Estimates from a network trained on simulations for materials that may not exist (not calculations)

crystal & space group & theory & bulk modulus K [GPa] \\
\hline
C$_{10}$H$_{11}$BrTa$_4$ & No. 2 & ML-r²SCAN+rVV10 & 20.1 \\